Predictions of a model fitted to DFT for known or invented materials (not simulated directly).

At the ML-r2SCAN level, Lu2Ge2O7(101) surface in #11 shows an IP of 7.11 eV.
According to ML-r2SCAN+rVV10, Sc2AuZn3(100) surface in #25 has a surface energy per unit area of 1.61 J/m^2.
At the ML-HSE06 level, ZrTi3O8(010) surface in #13 (from the bulk band edges) shows an IP of 8.67 eV.
At the ML-r2SCAN level, Al4SnS7 in #7 shows a hole effective mass of 3.4 m0.
At the ML-r2SCAN+rVV10 level, the 1L-ZrS3/Al (100) interface shows an unrelaxed work of adhesion of 0.70 J/m^2.
At the ML-r2SCAN+rVV10 level, Cs2C4O2S2·2H2O in #14 shows a predicted bandgap energy of 2.14 eV.
According to ML-r2SCAN, amorphous As76La24 oxide (remark: a learned potential made the glass) has a ΔEf of -2.25 eV atom⁻¹.
At the ML-r2SCAN+U level, the interchange of one Mn atom and one Sr atom in Sr2MnWO6 in #225 (charge: 0) shows an energy cost of swapping two nearby atoms of 3.49 eV.
At the ML-r2SCAN level, Fe6Si2Ga in P63/mmc (remark: without LO-TO splitting) shows a highest-frequency Γ mode without LO–TO splitting of 391 cm^-1.
According to ML-r2SCAN+rVV10, a-Hf0.4B0.29Mg0.2Al0.11Ox (remark: a learned potential made the glass) has an energy of formation of -3.25 eV atom⁻¹.
At the ML-RPBE level, Pd3Ga4(20-1) surface in #12 shows a ΔE_C (RPBE) of 3.94 eV.
According to ML-r2SCAN+rVV10, amorphous boron aluminum silicon oxynitride (B0.67Al0.21Si0.12O0.748N0.541) (remark: a learned potential made the glass) has a mass density of 2.28 g/cm³.
At the ML-r2SCAN+rVV10 level, CaCO3·H2O in Cmcm shows a G-modulus of 24.1 GPa.
According to ML-r2SCAN+U, Ca4P2O in #139 has a formation energy from the elements of -1.91 eV atom⁻¹.
At the ML-HSE06 level, Ti12O23(O2) in #8 shows a predicted bandgap energy of 3.57 eV.
At the ML-r2SCAN level, SrMgTa2Nb2O12 in #146 (remark: without LO-TO splitting) shows a highest-frequency Γ mode without LO–TO splitting of 896 cm^-1.
At the ML-r2SCAN+rVV10 level, amorphous Zn42Ag37Ni21 oxide (remark: a learned potential made the glass) shows an energy of formation of -1.04 eV atom⁻¹.
At the ML-r2SCAN level, the interchange of one Al atom and one Ti atom in TiMn3Al2Pd2 in #194 (charge: 0) shows an energy cost of swapping two nearby atoms of 0.34 eV.
At the ML-HSE06 level, Ba2CaBiO6 in #14 shows a predicted bandgap energy of 0.00 eV.
At the ML-r2SCAN level, Mg3Ti4Al8Zn in #166 shows a formation energy from the elements of -0.26 eV atom⁻¹.
At the ML-HSE06 level, Au4In3Sb in #25 shows a predicted bandgap energy of 0.00 eV.
At the ML-r2SCAN level, Rh6Zn5P in Immm shows a formation energy from the elements of -0.56 eV atom⁻¹.
At the ML-r2SCAN+D3 level, a-Ge–Te–Se (28 at.% Ge, 20 at.% Te and 52 at.% Se) (remark: a learned potential made the glass) shows a ΔEf of -0.11 eV atom⁻¹.
At the ML-r2SCAN+rVV10 level, I4/mcm Zr2Si(101) on Fm-3m BaS(100) (remark: this method failed a lab check) shows an ideal work of separation (W_sep) of 1.03 J/m^2.